# A fitted model's guesses for possibly hypothetical materials

We ran ML-r2SCAN meta-GGA on Sr4Ti2Nb4O13 [#139] and found that its bulk modulus B is 179 GPa.
When Ra2Nb2O7 [Cmc21] is calculated with ML-r2SCAN meta-GGA, the ε∞ is 4.5.